# Estimates from a network trained on simulations for known or invented materials

## BiAlTeO6 (C2/m)
ML-r²SCAN+U results
valence-band hole effective mass: 0.83 m_e

## GeC (F-43m)
ML-HSE06 with spin-orbit coupling where it matters, averaged at 300 K, over all directions results
avg. mh* at the HSE06 level: 0.59 m_e

## Mo4Ni3Zn9O24 (Imma)
ML-r²SCAN+U results
valence-band hole effective mass: 3.16 m_e

## InScLa2O6 (P21/c)
ML-r²SCAN results
valence-band hole effective mass: 2.04 m_e

## C14H8N6S2 (P21/c)
ML-r²SCAN+rVV10 results
valence-band hole effective mass: 5.2 m_e

## C6H12BiO4Cl2Br (P1)
ML-r²SCAN+rVV10 results
valence-band hole effective mass: 5.4 m_e

## AgIn4Li3Rb8F24 (P-1)
ML-r²SCAN results
valence-band hole effective mass: 27.1 m_e

## Sr3GeS5 (Pnma)
ML-r²SCAN+rVV10 results
valence-band hole effective mass: 1.58 m_e

## PuH2CAs2O6 (C2/m)
ML-r²SCAN results
valence-band hole effective mass: 3.8 m_e

## C6H6N2O5 (P-1)
ML-r²SCAN+rVV10 results
valence-band hole effective mass: 8.2 m_e

## ZrRb2Cl2F4 (C2/m)
ML-r²SCAN results
valence-band hole effective mass: 6.3 m_e

## Al3MoN4 (P-43m)
ML-r²SCAN results
valence-band hole effective mass: 3.06 m_e